Values estimated by a neural network for known or invented materials (not calculations)

Compound; Symmetry; Theory; Absorption coefficient at 589 nm from direct transitions [per μm]
tavorite-type LiCrPO₄F; -; ML-r2SCAN+U shifted to the HSE06 gap; 0.0
monoclinic PuYTl₂Se₄; P2/m; ML-r2SCAN+rVV10 shifted to the HSE06 gap; 0.3
monoclinic AuSrO₂F; P2₁/m; ML-r2SCAN shifted to the HSE06 gap; 0.0
tetragonal ZnTl₂SiSe₄; I4₁md; ML-r2SCAN+rVV10 shifted to the HSE06 gap; 1.1
monoclinic Fe₂Hf₃O₈; C2/m; ML-r2SCAN+U shifted to the HSE06 gap; 0.0
monoclinic NiMgBa₄F₁₄; P2₁/c; ML-r2SCAN+U shifted to the HSE06 gap; 0.0
HgAl2Te3S; P1; ML-r2SCAN+rVV10 shifted to the HSE06 gap; 1.1
Fr3Cu3As2; R-3m; ML-r2SCAN+rVV10 shifted to the HSE06 gap; 2.1
monoclinic Mo₂CaBa₃O₉; C2; ML-r2SCAN+U shifted to the HSE06 gap; 7.2
triclinic C₂₂H₃₀AlB₁₂O₈; P1̄; ML-r2SCAN+rVV10 shifted to the HSE06 gap; 0.0
C10H8N2Se; P-1; ML-r2SCAN+rVV10 shifted to the HSE06 gap; 0.0
rhombohedral BiTlKRb; R3m; ML-r2SCAN+rVV10 shifted to the HSE06 gap; 37.4
Ra2Be4As8Ru; C2/c; ML-r2SCAN shifted to the HSE06 gap; 21.8
monoclinic AlAg₂YS₄; P2/m; ML-r2SCAN shifted to the HSE06 gap; 0.0
triclinic TiPa₄Sr₇F₄₄; P1; ML-r2SCAN shifted to the HSE06 gap; 0.0
monoclinic LuZnBePO₄F₄; Cm; ML-r2SCAN shifted to the HSE06 gap; 0.0
monoclinic SnZnSbAs; Cc; ML-r2SCAN+rVV10 shifted to the HSE06 gap; 29.1
monoclinic CdBa₂O₃; C2/c; ML-r2SCAN shifted to the HSE06 gap; 0.0
cubic AmNaFr₂Br₆; Fm3̄m; ML-r2SCAN+rVV10 shifted to the HSE06 gap; 0.0
tetragonal CuGaSc₂Zr₂S₈; P4; ML-r2SCAN shifted to the HSE06 gap; 8.0
CaSc2SnO6; R3; ML-r2SCAN shifted to the HSE06 gap + SOC; 0.0
monoclinic ZrAs₂S₆; P2₁; ML-r2SCAN shifted to the HSE06 gap; 0.1
triclinic NpAuCl₆; P1̄; ML-r2SCAN+rVV10 shifted to the HSE06 gap; 0.5
orthorhombic TiAg₂GeS₄; Pmn2₁; ML-r2SCAN shifted to the HSE06 gap; 11.0
monoclinic Sn₅H₄CuNS; C2/c; ML-r2SCAN+rVV10 shifted to the HSE06 gap; 17.3
monoclinic Sb₂B₄O₁₂C₂; P2; ML-r2SCAN+rVV10 shifted to the HSE06 gap; 0.0
rhombohedral Pu₃CeRb₄S₈; R3̄m; ML-r2SCAN+rVV10 shifted to the HSE06 gap; 0.0
monoclinic MgMn₂P₂O₈; C2/c; ML-r2SCAN+U shifted to the HSE06 gap; 0.0
monoclinic C₆H₁₂CaO₁₂Zn; C2/c; ML-r2SCAN+rVV10 shifted to the HSE06 gap; 0.0
CaBiO2F; I4/m; ML-r2SCAN shifted to the HSE06 gap; 0.0
BaTeO2; C2/c; ML-r2SCAN+rVV10 shifted to the HSE06 gap; 0.2
Cs2SrBrCl3; I4mm; ML-r2SCAN+rVV10 shifted to the HSE06 gap; 0.0